Approximate values from a learned model for materials that may not exist (not simulated directly).

formula  space group  method  static dielectric constant
AuK3P2Rb2  P63/mmc  ML-r2SCAN  11.9